# Learned estimates of DFT results for known or invented materials (not calculations)

We ran ML-r2SCAN meta-GGA on HfRhCuIn (F-43m) and found that its C44 is 75.4 GPa.

When BaP2F12 (P-1) is calculated with ML-r²SCAN+rVV10, the C44 is 14.0 GPa.

When La8Zn6PdRh (Pm) is calculated with ML-r2SCAN meta-GGA, the C44 is 17.8 GPa.

When HgBiSb (Cm) is calculated with ML-r²SCAN+rVV10, the C44 is 15.8 GPa.

When Ba2MgBiAs (Cmc2_1) is calculated with ML-r²SCAN+rVV10, the C44 is 16.7 GPa.

When YIn2 (I4_1/amd) is calculated with ML-r2SCAN meta-GGA, the C44 is 36.0 GPa.

When Ag3PdLa3O8 (C2/m) is calculated with ML-r2SCAN meta-GGA, the C44 is 13.6 GPa.

When Sc5Ru4Sn (P4/mmm) is calculated with ML-r2SCAN meta-GGA, the C44 is 45.8 GPa.

When Ca(H2SO4)2(HSO4)2 (P-1) is calculated with ML-r²SCAN+rVV10, the C44 is 13.3 GPa.

We ran ML-r2SCAN meta-GGA on V2Cu3Sn4Bi2Pd12 (P4/mmm) and found that its C44 is 48.7 GPa.

We ran ML-r2SCAN meta-GGA on K2Mg4ScAl2 (I4/mmm) and found that its C44 is 15.4 GPa.

We ran ML-r²SCAN+rVV10 on La2O(TeO3)2 (Pba2) and found that its C44 is 32.6 GPa.